A fitted model's guesses for materials that may not exist

When orthorhombic NaLi3Mg2Cl8 (Cmmm) is calculated with ML-r2SCAN+rVV10, the bulk modulus is 35.6 GPa.

We ran ML-HSEsol on tetragonal Al2Te5 (I4/m) and found that its electronic permittivity is 10.8.

When the a-HfO2–crystalline Ag3Ti interface is calculated with ML-DFT (r2SCAN) (remark: a learned potential made the glass; this method failed a lab check), the effective work function is 3.89 eV.

When antisite Y on the N sublattice (YN) in orthorhombic SrY3HfN5 (Immm) is calculated with ML-r2SCAN with HSE06 band edges (remark: further charges may be stable), the transition level above valence band (0/-1) is 1.33 eV.

When SrBi2O4(100)/silicon(100) is calculated with ML-r2SCAN+rVV10 (remark: this method failed a lab check), the work of separation is 0.83 J/m².

We ran ML-HSE06+SOC on Al0.0625Ga0.9375As0.375P0.625/In0.375Al0.625P0.9375Sb0.0625 on GaAs(001) (remark: this method failed a lab check) and found that its hole barrier from the first layer into the second is 0.33 eV.

We ran ML-DFT (r2SCAN) on monoclinic KLiMgO2 (C2/m) and found that its hole mass is 5.2 m_e.

We ran ML-DFT (r2SCAN) on amorphous Si69Ga31 oxide (remark: a learned potential made the glass) and found that its static dielectric constant is 5.20.

When substitutional Cl on the O site (ClO) in gamma-Ba4Ta2O9 (P6_3/m) is calculated with ML-r2SCAN with HSE06 band edges (remark: further charges may be stable), the transition level above valence band (0/-1) is 4.83 eV.

When the junction between InxGa1−xSb (x = 0.5) and Al0.6875Ga0.3125As0.1875Sb0.8125 grown on InP(001) is calculated with ML-HSE06+SOC (remark: this method failed a lab check), the electron barrier from the first layer into the second is 0.33 eV.

When amorphous SiO2/HfO2 with a mixed-oxide dipole layer (75% Ti, 25% La) is calculated with ML-DFT (r2SCAN) (remark: a learned potential made the glass; this method failed a lab check; the HfO2 is largely crystalline), the threshold shift is -0.219 V.

We ran ML-r2SCAN+rVV10 on monolayer PdSe2 on Ru(10-10) and found that its unrelaxed work of separation is 4.60 J/m².

We ran ML-DFT (r2SCAN) on hydrogen in silver at 450 K and found that its free energy of segregation to grain boundaries is -0.01 eV.

When N on O's site in AlAsO4 (P3121) is calculated with ML-r2SCAN with HSE06 band edges (remark: further charges may be stable), the transition level above valence band (0/-1) is 3.71 eV.

We ran ML-DFT (r2SCAN) on triclinic Zr3Sc2Ti3Mn16 (P-1) and found that its bulk modulus is 73 GPa.

We ran ML-r2SCAN+rVV10 on monoclinic Sc6GeS10 (P2) and found that its mean lattice thermal conductivity with one isotope of each element at 300 K by the Boltzmann equation in r2SCAN is 1.85 W/(m K).

We ran ML-r2SCAN+U on monoclinic Ca6Co5O15 (C2) and found that its shear modulus is 61 GPa.

We ran ML-r2SCAN with HSE06's shift on Ge17.9Ca16.4Ta3.8O61.8 glass (remark: a learned potential made the glass; this method failed a lab check) and found that its predicted Tauc gap is 4.88 eV.

We ran ML-DFT (r2SCAN) on monoclinic BaCa(BO3)F (BCBF) (Cm) and found that its static dielectric constant is 10.6.

We ran ML-DFT (r2SCAN) on the As–Al antisite pair in cubic Al8As7N (F-43m) (charge: 0) and found that its energy to exchange two nearby atoms is 3.07 eV.

We ran ML-r2SCAN+U on a neutral vacant O site (VO) in rhombohedral Mo2O3 (molybdenum(III) oxide) (R-3c) (at the O-rich extreme) and found that its formation energy is 5.36 eV.

We ran ML-DFT (r2SCAN) on the orthorhombic CaAu6Al6 (010) surface (Immm) and found that its surface energy is 1.02 J/m².

We ran ML-DFT (r2SCAN) on monoclinic ZnSbO2Br (P2_1/m) and found that its electronic permittivity by r2SCAN is 4.56.

We ran ML-r2SCAN with HSE06 band edges on Cr on Na's site in Cs3KNaAgF9 (C2221) (in the growth that favours it most) (remark: further charges may be stable) and found that its formation energy with Fermi level in mid gap is 0.85 eV.

We ran ML-DFT (r2SCAN) on CeCo7Ag8O16 (P-1) (remark: without LO-TO splitting) and found that its highest zone-center phonon frequency is 660 cm⁻¹.

When the junction between In0.8125Al0.125Ga0.0625As and In0.1875Al0.0625Ga0.75Sb grown on InP(001) is calculated with ML-HSE06+SOC (remark: this method failed a lab check), the electron barrier from the first layer into the second is 0.77 eV.

When ruthenium in nickel at 800 K is calculated with ML-DFT (r2SCAN), the free energy of segregation to grain boundaries is -0.23 eV.

We ran ML-hybrid DFT (HSE06) on substitutional N on the Te site (NTe) in tetragonal ZnGa2Te4 (zinc gallium telluride) (I-4) (remark: further charges may be stable) and found that its transition level above valence band (0/-1) is 0.14 eV.

When Bi2Se2Te (2L) is calculated with ML-r2SCAN+rVV10 (remark: this method failed a lab check), the work of separation is 0.292 J/m².

When hexagonal FeIn2AlO6 (P-6m2) (absolute temperature 300 K) is calculated with ML-r2SCAN+U, the isotopically pure lattice thermal conductivity is 16.9 W/(m K).

We ran ML-r2SCAN+rVV10 on lanthanum oxyfluoride (101)/zinc pyrovanadate (110) (remark: this method failed a lab check) and found that its work of separation is 1.17 J/m².

When tetragonal LaPu2O6 (P4_2/mnm) is calculated with ML-hybrid DFT (HSE06), the predicted band gap is 1.14 eV.